Machine-learning estimates for known or invented materials (not calculations)

an ML model of a learned potential predicts that a-Ge₁₂Se₈₈ has a ρ of 4.0 g cm⁻³.

ML-r²SCAN+rVV10 predicts that AgSnBr₃ (No. 11) has an estimated energy gap of 2.5 eV.

ML-r2SCAN gives the (001) face of LaAu₅Te (No. 123) an E_ads(Cl) from r2SCAN of -0.4 eV.

ML-r2SCAN predicts that amorphous Co₇₄Fe₁₇Ga₉ alloy (remark: a learned potential made the glass) has a ρ of 8.6 g cm⁻³.

ML-r2SCAN predicts that the ScAu/O-terminated diamond(001) interface has an interfacial energy of -6.2 J/m2.

ML-r²SCAN+U gives Ba₂ScWO₆ (No. 166) a G of 70 GPa.

ML-r2SCAN predicts that Co in Pt at 650 K has a grain-boundary segregation free energy ΔG_seg of 0.0 eV.

ML-r²SCAN with hybrid band edges gives a Zr₀.₆Hf₀.₄O₁.₂₂N₀.₅₂/InSb gate stack (remark: a learned potential made the glass; this method failed a lab check) a conduction band discontinuity (barrier for electrons) of 2.2 eV.

ML-r2SCAN predicts that the (101̄2) face of HfThN₂ (No. 194) has a specific surface energy of 1.6 J/m2.

ML-r²SCAN+rVV10 gives MgGaAs (Pnma) (remark: without LO-TO splitting) an ω_max(Γ) of 282 cm-1.

ML-r2SCAN predicts that the largely disordered W₃Ba/SiO₂ interface (remark: a learned potential made the glass) has an unrelaxed Wad of 2.7 J/m2.

ML-r2SCAN predicts that La4Tl3Si3HI (P3m1) has a G of 26 GPa.